Machine-learning estimates, not calculations

Imma BaAg2(011)/P6_3/mmc Ti3AlC2(0001) stack by estimated r2SCAN+rVV10 → work of separation 2.04 J/m²
P6_3/mmc Ti(0001)/I-42m NiSi3P4(102) stack by estimated r2SCAN+rVV10 (remark: this method failed a lab check: work of separation) → work of separation 3.7 J/m²
P6_3/mmc Mo2GaC(0001)/I-42d CuAlSe2(110) stack by estimated r2SCAN+rVV10 (remark: this method failed a lab check: work of separation) → work of separation 2.54 J/m²
R-3m Bi(01-12) on Pa-3 MgSe2(100) by estimated r2SCAN+rVV10 (remark: this method failed a lab check: work of separation) → work of separation 0.4 J/m²
Pb(111) on MgF2(101) (rutile structure) by estimated r2SCAN+rVV10 (remark: this method failed a lab check: a work of adhesion's change between two substrates) → work of separation 0.32 J/m²
Fm-3m PrH2(110)/P-3m1 PtSe2(0001) stack by estimated r2SCAN+rVV10 → work of separation 1.22 J/m²
I4/m Ti5Se4(100)/Im-3m Li(110) stack by estimated r2SCAN+rVV10 → work of separation 1.07 J/m²
Pm-3m SrZrO3(110)/Pnma Nd2S3(101) stack by estimated r2SCAN+rVV10 → work of separation 0.9 J/m²
Cmcm TaB(111)/I4/mmm NbPd3(101) stack by estimated r2SCAN+rVV10 → work of separation 4.84 J/m²
P-3m1 Ag2F(01-11) on I4/mmm ZrH2(101) by estimated r2SCAN+rVV10 → work of separation 2.19 J/m²
Pbam Y4C5(010) on Pm-3m ScAl3(110) by estimated r2SCAN+rVV10 → work of separation 2.39 J/m²
Im-3m Cs(111)/Pmmn TaNi3(001) stack by estimated r2SCAN+rVV10 → work of separation 1.01 J/m²
I-42d MgGeAs2(001) on Pa-3 PtAs2(100) by estimated r2SCAN+rVV10 → work of separation 1.66 J/m²
I4/mmm In(101)/Fm-3m YSb(100) stack by estimated r2SCAN+rVV10 → work of separation 0.81 J/m²
P4/mmm MnPt(110)/I4/mcm Co2B(110) stack by estimated r2SCAN+rVV10 → work of separation 3.86 J/m²
P4/mbm Hf3Si2(110)/Pbcm TlF(100) stack by estimated r2SCAN+rVV10 (remark: this method failed a lab check: work of separation) → work of separation 1.38 J/m²